# Estimates from a network trained on simulations for possibly hypothetical materials (not calculations)

Calculations on LiV2O5 in Cmc21 with ML-r2SCAN+U (remark: without LO-TO splitting) yield a top zone-centre optical mode of 1009 cm^-1.